Surrogate-model predictions

When a F–Sc defect pair (F_{Si}–Sc_{Si}) in 4H-silicon carbide (P63mc) is calculated with ML-HSE06, the binding energy (positive if they attract) (F_Si(-1) + Sc_Si(-1) → F_Si–Sc_Si(-2)) is 0.84 eV. We ran ML-HSE06 on a Mo–P defect pair (Mo_{Hf}–P_{O}) in ferroelectric orthorhombic hafnium oxide and found that its binding energy (positive if they attract) (between neutral defects) is 1.96 eV. When a Be–O defect pair (Be_{Zr}–O_{i}) in HZO (Pc) (ordered alloy) is calculated with ML-HSE06, the binding energy (positive if they attract) (Be_Zr(0) + O_i(0) → Be_Zr–O_i(0)) is 1.99 eV. We ran ML-predicted HSE06 on a Bi–Li defect pair (Bi_{Si}–Li_{i}) in silicon (remark: shallow levels aren't counted) and found that its transition level above valence band (+2/+1) is 0.78 eV.